# Approximate values from a learned model for known or invented materials

With an ML model of a learned potential, we obtain for a-Mg0.52Si0.22Ta0.18Al0.08O1.53 a density of 4.13 g/cm³.